Task: estimate the ML-r2SCAN meta-GGA result for La3Al9InCo5 [I-43m, cubic].
Answer: predicted band gap 0.0 eV

Q: What does ML-r2SCAN+rVV10 give for Cs2CoAlSe4 [P1]?
A: The predicted band gap is 0.6 eV.

Task: estimate the ML-r2SCAN meta-GGA result for SrCePdS5 [C2/m, monoclinic].
Answer: predicted band gap 0.5 eV

Q: What does ML-r2SCAN meta-GGA give for ordered CsTa0.4Nb0.6O2F2 [Pc, monoclinic]?
A: The predicted band gap is 3.1 eV.

Q: What does ML-r2SCAN meta-GGA give for LiY2HI4 [R3, rhombohedral]?
A: The predicted band gap is 0.7 eV.

Task: estimate the ML-r2SCAN meta-GGA result for SiBi2SbPt4Au6 [Cmmm, orthorhombic].
Answer: predicted band gap 0.0 eV

Q: What does ML-r2SCAN meta-GGA give for GeTa4Pt5 [P4/mmm, tetragonal]?
A: The predicted band gap is 0.0 eV.

Q: What does ML-r2SCAN meta-GGA give for Ag8Hg3FeSi4O16 [Imm2, orthorhombic]?
A: The predicted band gap is 0.0 eV.

Task: estimate the ML-GGA-PBEsol result for CuSnSi3As3 [Cm, monoclinic].
Answer: predicted band gap 0.0 eV

Q: What does ML-r2SCAN meta-GGA give for Be13Al6B6C4 [I-4m2]?
A: The predicted band gap is 0.0 eV.

Q: What does ML-r2SCAN+rVV10 give for TiNiTe5Pt [Cm, monoclinic]?
A: The predicted band gap is 0.0 eV.

Task: estimate the ML-r2SCAN meta-GGA result for YNi2Ca3 [Pca21, orthorhombic].
Answer: predicted band gap 0.0 eV